Estimates, from a fitted model

Table. ML-estimated highest optical phonon frequency [cm⁻¹].
La$_{2}$CaIr$_{0.2}$Ti$_{0.8}$O$_{6}$ is 722
TeN$_{4}$O$_{2}$ is 1735
La2Ir2O7 is 647
K$_{2}$V$_{2}$PdO$_{7}$ is 945
BaTi(GeO3)3 is 940
BiGeNbO$_{6}$ is 898
MgMn$_{2}$O$_{5}$ is 693
Ca$_{0.4}$Sr$_{0.6}$MoO$_{4}$ is 901
GeBi$_{2}$Te$_{3.94}$Se$_{0.06}$ is 155
NiS1.8Se0.2 is 459
HgMnN2 is 775
SrTm$_{2}$CrS$_{7}$ is 408
Cd(CO)$_{2}$ (#224) is 1918
Ce2B2Br3N3 is 1432
ZnTb$_{0.7}$Dy$_{0.3}$F$_{5}$ is 566
KYbO$_{2}$ is 506
YbV$_{7}$O$_{19}$ is 1059
NdSeO4F is 930
NaAg(CAs)$_{2}$ (#163) is 1427
Sc$_{0.72}$Al$_{0.28}$N is 689
CaSr$_{2}$Sb$_{2}$ is 169
LuSbS$_{4}$ is 390
LiOSnN is 700
Zn0.982Ru1.9057Sb0.1003Sc0.004O4 is 681